Estimated by a model fitted to DFT

Calculations on rhombohedral Bi3Se4(0001) on a hexagonal TaSi2(0001) substrate with estimated r2SCAN+rVV10 yield a work of separation of 1.36 J/m².
Calculations on cubic Nb3Sn(110) on an orthorhombic HfSi2(001) substrate with estimated r2SCAN+rVV10 yield a work of separation of 4.15 J/m².
Calculations on I4/mmm La2BiO2(101) on Pm-3m FeRh(110) with estimated r2SCAN+rVV10 yield a work of separation of 1.88 J/m².
Calculations on Co2Si-type Ni2Ge(100) on an orthorhombic NiGe(001) substrate with estimated r2SCAN+rVV10 yield a work of separation of 2.41 J/m².
Calculations on Cmcm ZrSi2(001) on Im-3m V(110) with estimated r2SCAN+rVV10 yield a work of separation of 3.96 J/m².
With estimated r2SCAN+rVV10, we obtain for Fm-3m LiBr(110) on Ia-3 Y2O3(110) a work of separation of 1.14 J/m².
Calculations on A15 Cr3Si(100) on a cubic LaMg(100) substrate with estimated r2SCAN+rVV10 yield a work of separation of 2.88 J/m².
Calculations on Ce(001) on B-ended HfB2(0001) (aluminium diboride structure) with estimated r2SCAN+rVV10 (remark: this method has passed no lab check, and failed one on pairs that react) yield a work of separation of 5.06 J/m².
With estimated r2SCAN+rVV10, we obtain for tetragonal TiAl(001) on a NaCl-type NdTe(100) substrate a work of separation of 2.26 J/m².
Calculations on hexagonal Mo2GaC(0001) on a cubic InP(110) substrate with estimated r2SCAN+rVV10 (remark: this method failed a lab check: work of separation) yield a work of separation of 3.12 J/m².
With estimated r2SCAN+rVV10, we obtain for bct In(101) on a cubic GaP(111)B substrate (remark: this method failed a lab check: work of separation) a work of separation of 1.38 J/m².
With estimated r2SCAN+rVV10, we obtain for rhombohedral NaLuS2(10-14) on a NaCl-type LiH(100) substrate a work of separation of 0.42 J/m².
Calculations on cubic LaPt2(110) on an orthorhombic perovskite GdGaO3(001) substrate with estimated r2SCAN+rVV10 (remark: this method failed a lab check: work of separation) yield a work of separation of 2.13 J/m².
With estimated r2SCAN+rVV10, we obtain for P4/mmm TaRu(110) on Fddd InOF(011) (remark: this method failed a lab check: work of separation) a work of separation of 2.85 J/m².
With estimated r2SCAN+rVV10, we obtain for TaN(10-11) (P-62m) on a tetragonal MoSi2(101) substrate a work of separation of 3.16 J/m².
With estimated r2SCAN+rVV10, we obtain for CuAu(101) on monoclinic tungsten trioxide-type WO3(−101) (remark: this method failed a lab check: a work of adhesion's change between two substrates) a work of separation of 0.57 J/m².
With estimated r2SCAN+rVV10, we obtain for orthorhombic ScAlN2(010) [wurtzite (10-10)] on a tetragonal SnF4(001) substrate a work of separation of 1.22 J/m².
Calculations on Re(0001) on WSi-ended W5Si3-type W5Si3(110) with estimated r2SCAN+rVV10 (remark: this method has passed no lab check, and failed one on pairs that react) yield a work of separation of 5.04 J/m².
With estimated r2SCAN+rVV10, we obtain for face-centered cubic Pb(100) on a 413 MAX phase AlTi4N3(0001) substrate a work of separation of 2.57 J/m².
Calculations on hexagonal BaAg5(0001) on an orthorhombic BiNbO4(100) substrate with estimated r2SCAN+rVV10 (remark: this method failed a lab check: work of separation) yield a work of separation of 1.29 J/m².
With estimated r2SCAN+rVV10, we obtain for cubic BeSe(110) on a high-temperature hexagonal BaAl2O4(0001) substrate a work of separation of 1.06 J/m².
Calculations on α-Al(110) on an orthorhombic Ba2ZnBi2(010) substrate with estimated r2SCAN+rVV10 (remark: this method failed a lab check: work of separation) yield a work of separation of 0.79 J/m².
With estimated r2SCAN+rVV10, we obtain for hexagonal close-packed Lu(10-10) on a monoclinic YTaO4(001) substrate (remark: this method failed a lab check: work of separation) a work of separation of 1.99 J/m².
With estimated r2SCAN+rVV10, we obtain for orthorhombic YGe(010) on a cubic BaSnO3(100) substrate (remark: this method failed a lab check: work of separation) a work of separation of 3.07 J/m².